Within ML-r2SCAN, In7Ag4 (P-6m2) is found to have a plasmonic FOM (−Re ε/Im ε) at 633 nm of 1.74.
Within ML-r2SCAN, CoRh<sub>5</sub>Pt<sub>2</sub> (I4/mmm, No. 139) is found to have a plasmonic FOM (−Re ε/Im ε) at 633 nm of 0.95.
Within ML-r2SCAN, Sc<sub>5</sub>Zn<sub>2</sub>Pd<sub>2</sub>Ga (P4/mbm, No. 127) is found to have a plasmonic FOM (−Re ε/Im ε) at 633 nm of 0.17.
Within ML-r2SCAN, YCuGe<sub>4</sub>Ga<sub>2</sub> (R-3m, No. 166) is found to have a plasmonic FOM (−Re ε/Im ε) at 633 nm of 0.03.
Ca3Y9Co3B2Mo8 (Amm2) was studied in ML-r2SCAN, where its plasmonic FOM (−Re ε/Im ε) at 633 nm equals 0.05.
CaAg<sub>2</sub>Ge (Pmmn, No. 59) was studied in ML-r2SCAN, where its plasmonic FOM (−Re ε/Im ε) at 633 nm equals 0.11.
Ti<sub>3</sub>MnSb<sub>2</sub> (P4/nmm, No. 129) was studied in ML-r2SCAN, where its plasmonic FOM (−Re ε/Im ε) at 633 nm equals 0.02.
Within ML-r2SCAN, PTa<sub>4</sub>Ru (C2/m, No. 12) is found to have a plasmonic FOM (−Re ε/Im ε) at 633 nm of 0.00.
La<sub>2</sub>Pd<sub>3</sub>AuSn<sub>4</sub> (P-4m2, No. 115) was studied in ML-r2SCAN, where its plasmonic FOM (−Re ε/Im ε) at 633 nm equals 0.23.
Within ML-r2SCAN, Ca<sub>8</sub>IrSn<sub>2</sub> (C2/m, No. 12) is found to have a plasmonic FOM (−Re ε/Im ε) at 633 nm of 0.02.
Within ML-r2SCAN, Sc<sub>2</sub>Cu (I4<sub>1</sub>/amd, No. 141) is found to have a plasmonic FOM (−Re ε/Im ε) at 633 nm of 0.26.
Within ML-r2SCAN, Y<sub>7</sub>Ni<sub>3</sub> (P6<sub>3</sub>mc, No. 186) is found to have a plasmonic FOM (−Re ε/Im ε) at 633 nm of 0.08.